# Predictions of a model fitted to DFT for known or invented materials (not calculations)

La9GdY3Cu3O12 (C2/c) was studied in ML-r²SCAN, where its formation enthalpy equals -2.70 eV/atom.

Within ML-r2SCAN on a learned potential's paths, beryllium diffusing interstitially in BeAs2 (beryllium arsenide) (C2/c) (ion charge: 2, path: the easiest) is found to have an activation barrier for hopping of 0.47 eV.